Learned estimates of DFT results for materials that may not exist.

- rhombohedral copper(II) oxide (space group R-3m), point defect O_Cu: ML-r2SCAN with HSE06 band edges (remark: further charges may be stable) transition level ε(1+/0) measured from the VBM 0.7 eV
- monoclinic MgZn7O8 (space group Cm), point defect Al_Zn: ML-HSE06 (remark: further charges may be stable) transition level ε(1+/0) measured from the VBM 2.8 eV
- orthorhombic Y2TiO5 (space group Pnma), point defect Ni_Y: ML-HSE06 (remark: further charges may be stable) transition level ε(1+/0) measured from the VBM 0.5 eV
- rhombohedral BZO (space group R-3c), point defect Zr_i: ML-DD-RSH-CAM (remark: further charges may be stable) transition level ε(1+/0) measured from the VBM 5.1 eV
- cubic Al26BP27 (space group F-43m), point defect B_Al: ML-DD-RSH-CAM (remark: further charges may be stable) transition level ε(1+/0) measured from the VBM 0.1 eV
- orthorhombic Na2CuP (space group Pnma), point defect P_Cu: ML-HSE06 (remark: further charges may be stable) transition level ε(1+/0) measured from the VBM 0.4 eV
- MgGeN2 (space group Pna21), Al on Mg's site: ML-HSE06 (remark: further charges may be stable) transition level ε(1+/0) measured from the VBM 4.1 eV
- CaZrS3 (space group Pnma), S vacancy: ML-DD-RSH-CAM (remark: further charges may be stable) transition level ε(1+/0) measured from the VBM 2.2 eV
- tetragonal YSbO4 (space group I41/amd), point defect S_Sb: ML-r2SCAN with HSE06 band edges (remark: further charges may be stable) transition level ε(1+/0) measured from the VBM 3.9 eV
- MgNiO3 (space group C2/m), F on O's site: ML-HSE06 (remark: further charges may be stable) transition level ε(1+/0) measured from the VBM 1.1 eV
- monoclinic cobalt diphosphide (space group P21/c), point defect Se_P: ML-DD-RSH-CAM (remark: further charges may be stable) transition level ε(1+/0) measured from the VBM 0.6 eV
- tetragonal Sr5Ca2Ge15P22 (space group P42/m), point defect S_P: ML-HSE06 (remark: further charges may be stable) transition level ε(1+/0) measured from the VBM 1.1 eV
- cubic Cu(NH3)Cl (space group I213), point defect Te_Cl: ML-r2SCAN+rVV10 with HSE06 band edges (remark: further charges may be stable) transition level ε(1+/0) measured from the VBM 0.8 eV
- Mg5ZnO6 (space group C2/m), B on O's site: ML-HSE06 (remark: further charges may be stable) transition level ε(1+/0) measured from the VBM 2.7 eV
- hexagonal LuInO3 (space group P63cm), point defect O_i: ML-r2SCAN with HSE06 band edges (remark: further charges may be stable) transition level ε(1+/0) measured from the VBM 0.8 eV
- MgTiO3 (space group R-3), Cl on O's site: ML-HSE06 (remark: further charges may be stable) transition level ε(1+/0) measured from the VBM 4.2 eV
- orthorhombic Ag2GaAlO4 (space group Pbcn), point defect Ga_i: ML-DD-RSH-CAM (remark: further charges may be stable) transition level ε(1+/0) measured from the VBM 3.0 eV
- hexagonal AlCrO4F (space group P63/mmc), point defect V_F: ML-HSE06 (remark: further charges may be stable) transition level ε(1+/0) measured from the VBM 2.8 eV
- monoclinic Ca3As14 (space group P21/c), point defect S_As: ML-HSE06 (remark: further charges may be stable) transition level ε(1+/0) measured from the VBM 1.1 eV
- Ca4TiN4 (space group P-1), Ce on Ca's site: ML-r2SCAN with HSE06 band edges (remark: further charges may be stable) transition level ε(1+/0) measured from the VBM 2.3 eV
- trigonal InGeSbO6 (space group P321), point defect Cl_O: ML-r2SCAN with HSE06 band edges (remark: further charges may be stable) transition level ε(1+/0) measured from the VBM 3.5 eV
- SnO2 (space group Pbcn), Cl on O's site: ML-HSE06 (remark: further charges may be stable) transition level ε(1+/0) measured from the VBM 3.1 eV
- tetragonal Cd2SeS (space group P-4m2), point defect H_i: ML-HSE06 (remark: further charges may be stable) transition level ε(1+/0) measured from the VBM 1.7 eV